Output of a DFT surrogate for materials that may not exist:

compound	symmetry	method	result
Zn2MoO5	Ama2	ML-HSE06, on the structure from r2SCAN	high-frequency dielectric constant (HSE06) 3.40
Rh3CuGd3LaO12	P1, triclinic	ML-r2SCAN+U and HSE06	electronic dielectric constant 7.87
Sr3O9Se2	P21/m, monoclinic	ML-DFT-HSE06	electronic dielectric constant 2.77
PtY2BaO5	P4/mbm, tetragonal	ML-DFT-r2SCAN	electronic dielectric constant 5.11
ScBr5O14	I-4, tetragonal	ML-DFT-r2SCAN	r2SCAN high-frequency relative permittivity 3.38
BaMg2BiSb	P3m1	ML-r2SCAN and r2SCAN+rVV10	electronic dielectric constant 9.6
K3Se2S	P-62m, hexagonal	ML-DFT-r2SCAN	electronic dielectric constant 3.37
ordered ZnTe0.5S0.5	P-4m2, tetragonal	ML-DFT-r2SCAN	electronic dielectric constant 6.73
Ti4Sn14IrAsO40	F222	ML-DFT-r2SCAN	electronic dielectric constant 5.28
WY2O6	Pbcn, orthorhombic	ML-HSE06, on the structure from r2SCAN+U	electronic dielectric constant 4.17
Mg2TeO	R3m	ML-r2SCAN and r2SCAN+rVV10	electronic dielectric constant 4.95
Hg4TiB4O12	P21/c, monoclinic	ML-DFT-r2SCAN	electronic dielectric constant 4.37
SnZr8Ca9O27	P-31m, trigonal	ML-DFT-r2SCAN	electronic dielectric constant 3.99
AuClF6	P21	ML-DFT-HSE06	electronic dielectric constant 2.53
Zn6SnO8	Fm-3m	ML-r2SCAN+U and HSE06	electronic dielectric constant 4.01
double half-Heusler InNi2Ti2Sb	-	ML-HSEsol	electronic dielectric constant 21.3
Al6Ca5Sb4O24	I4122, tetragonal	ML-DFT-HSE06	electronic dielectric constant 3.05
Cs2TiO3	Cmcm	ML-DFT-r2SCAN	r2SCAN high-frequency relative permittivity 3.41
PbBiSnF7	P2/m, monoclinic	ML-DFT-r2SCAN	r2SCAN high-frequency relative permittivity 3.30
LaGaO3	Pnma	ML-HSE06, on the structure from r2SCAN	high-frequency dielectric constant (HSE06) 4.34
SnCuLi2BS5	C2221, orthorhombic	ML-DFT-HSE06	electronic dielectric constant 5.26
RuZrLi4O6	C2, monoclinic	ML-HSE06, on the structure from r2SCAN+U	electronic dielectric constant 4.31
Mg2CrNb2O8	C2/c	ML-DFT-HSE06	electronic dielectric constant 4.42
HgBa2O2Br2	C2/m, monoclinic	ML-r2SCAN+U and HSE06	electronic dielectric constant 3.52
MoSrAs2O7	P-1, triclinic	ML-r2SCAN+U and HSE06	electronic dielectric constant 3.64
PuAgCsS3	Cmcm, orthorhombic	ML-r2SCAN+rVV10 and HSE06	electronic dielectric constant 6.04
Na3MgFe2P3O12	C2, monoclinic	ML-HSEsol	electronic dielectric constant 2.69
GaCuTeS	Cc, monoclinic	ML-DFT-HSE06	electronic dielectric constant 8.2
MgBi2GeO6	R3, rhombohedral	ML-DFT-HSE06	electronic dielectric constant 4.98
InCu5Si2Se8	P1, triclinic	ML-DFT-r2SCAN	electronic dielectric constant 9.9
Mg2GaSbN4	I-42m	ML-DFT-HSE06	electronic dielectric constant 5.08
HfMgSr2S5	Cc, monoclinic	ML-r2SCAN and r2SCAN+rVV10	electronic dielectric constant 5.52